The following values are all machine-learning estimates of the named functional's results, rather than calculations or measurements. Some random noise has been added.

For a substitutional N atom at the interface between Hf5Ge3 (Mn5Si3 type) and Si(110) (remark: an idealized interface), the segregation energy (energy change on moving the dopant from inside the semiconductor to its most stable interface site) at the ML-estimated r2SCAN level of theory is -4.1 eV.
With the ML-estimated HSE06 functional, the binding energy of the complex (positive if bound) for neutral pair from neutral constituents for Mg on Ge's site next to Se on Ge's site in zinc-blende SiGe (F-43m, an ordered alloy) works out to 2.1 eV.
In the case of a complex of one vacancy and three Zn on adjoining lattice sites in Si (elemental silicon) after capturing one Pt atom in an interstitial position, the trapping energy (energy released when the neutral cluster binds one more neutral interstitial) from ML-estimated HSE06 is 2.6 eV.
[ML-estimated HSE06] The binding energy (positive if bound) for neutral pair from neutral constituents for the N-Be pair (N_As–Be_Al) in B3 AlAs is 0.2 eV.
In this work, the film-substrate work of separation (including relaxation, with the impurity remaining on the surface where it is more stable) for an interface holding F at an areal density of 10.1 nm^-2 between Pt(111) and rutile-type SnO2(101) (remark: not checked against measurements) at the ML-estimated r2SCAN level is 1.0 J m⁻².
Our ML-estimated HSE06 estimate of the E_bind (positive means attraction) for neutral pair from neutral constituents for a pair made of a Sn-for-Ge substitution and S at an interstitial site in zinc-blende SiGe (chemically ordered alloy) is -0.05 eV.
The ML-estimated HSE06 value of the pair binding energy (neutral pair from neutral constituents, isolated defects minus complex) for the (As(Te) + Ti(Cd)) complex in zinc-blende cadmium telluride (F-43m) is 2.1 eV.
Based on ML-estimated r2SCAN, the relaxed work of separation (cost per unit area of detaching the film, with the impurity on the more favourable face) for a film of TiN(001) on C-terminated ζ-Fe2N-type W2C(110) with B impurities at 1.0e15 cm⁻² at the interface (remark: not checked against measurements) is estimated at 1.2 J m⁻².
The table lists the ML-estimated r2SCAN separation energy per unit area (after relaxation, impurity kept on the side that minimizes the energy) for Al-terminated 312 MAX-type Ti3AlC2(0001) coated with Ir(111), with C at an areal density of 5.3 nm^-2 at the boundary (remark: not checked against measurements) as 3.35 J m⁻².
Based on ML-estimated r²SCAN+rVV10, the work of separation for a layer of Sn(100) on a substrate of spinel-type ZnAl2O4(001) with 1.1e15 atoms/cm² of N sandwiched between them (remark: this method failed a lab check: a work of adhesion's change between two substrates) is estimated at 0.60 J m⁻².
Property: association energy for neutral defects (positive if bound); system: the Feᵢ–C_Al pair in θ-alumina (C2/m); ML-estimated HSE06 value: 3.8 eV.
Checked the ML-estimated r²SCAN+rVV10 film-substrate work of separation (including relaxation, with the impurity remaining on the surface where it is more stable) for Os(0001) deposited over F at an areal density of 2.3 nm^-2 on β-YF3-type YF3(001) (remark: this method failed a lab check: a work of adhesion's change between two substrates) and got about 0.6 J m⁻².
Method: ML-estimated r²SCAN+rVV10; property: interfacial work of separation (both surfaces relaxed, impurity retained by the one that binds it more strongly); structure: the CuAu(101)/anti-CdI2-type Ta2C(01-11) junction incorporating a sheet density of 1.3e15 Cl atoms per cm² (remark: this method has passed no lab check, and failed one on pairs that react); value: about 1.6 J m⁻².
In ML-estimated r2SCAN, the work of separation after relaxation associated with Rh(001) deposited over 7.0e14 H atoms per square centimetre on monazite-type LaPO4(010) (remark: not checked against measurements) is 0.35 J m⁻².
What does ML-estimated HSE06 give for the binding energy (positive if they attract) (between neutral defects) of interstitial Li next to interstitial Zn in zinc-blende CdTe (F-43m)? 0.57 eV.
For the association energy (positive = bound) for neutral pair from neutral constituents of Li on Zn's site next to interstitial Ru in zinc-blende ZnSe (F-43m), ML-estimated HSE06 yields 2.9 eV.
For the Cl interstitial at the SiGe(100) face beneath a layer of Al0.9Mg0.1O1.45 (remark: an idealized interface; a learned potential made the glass), the segregation energy (minimum dopant energy over interface sites minus its energy within the semiconductor) at the ML-estimated r2SCAN level of theory is -3.1 eV.
